Sc2In2O7 [Cm] by ML-r2SCAN meta-GGA => formation energy -2.47 eV atom⁻¹
orthorhombic NaMgPO4 [Pna21] by ML-r2SCAN+U and HSE06 => low-frequency dielectric constant 5.14
amorphous Nb51Hf35Ta14 oxide by ML-r2SCAN+rVV10 (remark: a learned potential made the glass) => formation energy relative to the pure elements -3.15 eV atom⁻¹
orthorhombic Ni5Ir2Zn [Fmm2] by ML-r2SCAN meta-GGA => rigidity modulus 92 GPa